Estimated by a model fitted to DFT

Sr(111) on S-terminated Ti2SC(0001) by surrogate r²SCAN+rVV10 (remark: this method has passed no lab check, and failed one on pairs that react) -> work of separation 2.36 J/m²